{"compound": "Hg2GeO4", "space_group": "Imma, #74", "system": "Hg diffusion via vacancies, ion charge: 2, path: the easiest", "method": "ML-r²SCAN on a learned potential's paths", "E_mig [eV]": 0.59}
{"compound": "BaGe2O5", "space_group": "C2/c, #15", "system": "Ba diffusion via vacancies, ion charge: 2, path: the easiest", "method": "ML-r²SCAN on a learned potential's paths", "E_mig [eV]": 2.18}
{"compound": "V2Si", "space_group": "I4/mcm", "system": "V migration by the vacancy mechanism, path: the easiest", "method": "ML-r²SCAN on a learned potential's paths", "E_mig [eV]": 1.13}
{"compound": "Mn3O2F4", "space_group": "P4_2/mnm, #136", "system": "O diffusion via vacancies, ion charge: 2, path: the easiest", "method": "ML-r²SCAN on a learned potential's paths", "E_mig [eV]": 0.83}
{"compound": "Nb2N", "space_group": "P-3m1, #164", "system": "Nb diffusion via vacancies, path: the easiest", "method": "ML-r²SCAN on a learned potential's paths", "E_mig [eV]": 2.12}
{"compound": "Pa2GeO6", "space_group": "P-1", "system": "Ge migration by the vacancy mechanism, charge: 3, path: the easiest", "method": "ML-r²SCAN+U on a learned potential's paths", "E_mig [eV]": 1.46}
{"compound": "Sn4ZrTe3O12", "space_group": "I4mm, #107", "system": "Sn diffusion via vacancies, ion charge: 2, path: the easiest", "method": "ML-r²SCAN on a learned potential's paths", "E_mig [eV]": 1.78}
{"compound": "Ti2Cu3AgTe6", "space_group": "Pmm2, #25", "system": "Te diffusion via vacancies, path: the easiest", "method": "ML-r²SCAN on a learned potential's paths", "E_mig [eV]": 0.98}
{"compound": "VSe2", "space_group": "P-3m1", "system": "Se migration by the vacancy mechanism, path: the easiest", "method": "ML-r²SCAN+rVV10 on a learned potential's paths", "E_mig [eV]": 1.08}
{"compound": "SrO", "space_group": "Iba2, #45", "system": "O diffusion via vacancies, ion charge: -2, path: the easiest", "method": "ML-HSE06 on a learned potential's paths", "E_mig [eV]": 1.08}
{"compound": "MgGeAs2", "space_group": "I-42d, #122", "system": "Ge diffusion via vacancies, ion charge: 1, path: the easiest", "method": "ML-HSE06 on a learned potential's paths", "E_mig [eV]": 1.12}
{"compound": "Ba2SrWN4", "space_group": "Fddd, #70", "system": "Sr interstitial migration, ion charge: 2, path: the easiest", "method": "ML-HSE06 on a learned potential's paths", "E_mig [eV]": 0.58}
{"compound": "Fe5In3Ge2", "space_group": "Cmcm, #63", "system": "Ge interstitial migration, path: the easiest", "method": "ML-r²SCAN on a learned potential's paths", "E_mig [eV]": 0.63}
{"compound": "Ba3InB9O18", "space_group": "P6_3/m, #176", "system": "In diffusion via vacancies, ion charge: 3, path: the easiest", "method": "ML-r²SCAN on a learned potential's paths", "E_mig [eV]": 2.33}
{"compound": "ordered MgSe0.25Te0.75", "space_group": "P-43m, #215", "system": "Te interstitial migration, path: the easiest", "method": "ML-r²SCAN on a learned potential's paths", "E_mig [eV]": 0.34}
{"compound": "BaPtO3", "space_group": "R-3m, #166", "system": "O diffusion via vacancies, path: the easiest", "method": "ML-r²SCAN on a learned potential's paths", "E_mig [eV]": 1.52}
{"compound": "PbSe", "space_group": "Pnma, #62", "system": "Se diffusion via vacancies, ion charge: -2, path: the easiest", "method": "ML-HSE06 on a learned potential's paths", "E_mig [eV]": 0.67}
{"compound": "ZnCd2Se3", "space_group": "P-1", "system": "Cd migration by the vacancy mechanism, charge: 2, path: the easiest", "method": "ML-r²SCAN+rVV10 on a learned potential's paths", "E_mig [eV]": 0.85}
{"compound": "ZnGa2O4", "space_group": "Fd-3m, #227", "system": "Zn diffusion via vacancies, ion charge: 2, path: the easiest", "method": "ML-r²SCAN on a learned potential's paths", "E_mig [eV]": 0.62}
{"compound": "SrCaV2O7", "space_group": "Pnma, #62", "system": "Ca diffusion via vacancies, ion charge: 2, path: the easiest", "method": "ML-HSE06 on a learned potential's paths", "E_mig [eV]": 1.30}
{"compound": "GdNiSi2", "space_group": "Cmcm, #63", "system": "Si diffusion via vacancies, path: the easiest", "method": "ML-r²SCAN on a learned potential's paths", "E_mig [eV]": 1.28}
{"compound": "Cu2PbAlTe4", "space_group": "I-42m", "system": "Cu migration by the vacancy mechanism, charge: 1, path: the easiest", "method": "ML-r²SCAN+rVV10 on a learned potential's paths", "E_mig [eV]": 0.73}
{"compound": "Ta18In3Te25", "space_group": "Cmcm, #63", "system": "In interstitial migration, path: the easiest", "method": "ML-r²SCAN+rVV10 on a learned potential's paths", "E_mig [eV]": 0.62}
{"compound": "BiAlOIr", "space_group": "P4/nmm, #129", "system": "Al diffusion via vacancies, ion charge: 1, path: the easiest", "method": "ML-r²SCAN on a learned potential's paths", "E_mig [eV]": 2.00}